ML estimates for known or invented materials.

[ML-HSE] Cs2CeBr6 (P-3m1, No. 164): electronic permittivity = 3.38
[an ML model of a dielectric-dependent hybrid + SOC] interface of NaNbO3 with Na0.5K0.5TaO3 grown on SrHf0.5Ge0.5O3(001) (remark: this method failed a lab check): hole barrier from the first layer into the second = 0.17 eV
[ML-r²SCAN] AuAl5Si4 (I4/mmm, No. 139), one gold and one silicon atom with their lattice sites swapped, charge: 0: energy to exchange two nearby atoms = 0.35 eV
[ML-r²SCAN] Y3Ti2O4N3 (I-4m2, No. 119): shear modulus = 102 GPa